Estimates, from a fitted model

Columns: ML-estimated characteristic Debye temperature [K]; ML-estimated melting temperature [kelvins]
LaSiNi4 = 360 1592
V2Zn2.94Mg0.06 (space group Cmcm) = 380 1311
Se2InF = 190 828
CdSmO2 = 320 1794
Na3FeCl6 = 240 711
Sc3Mg8Pt4 = 270 1386
BaNi2 (space group #227) = 180 1174
Ta0.1Ge0.9B2 = 620 1628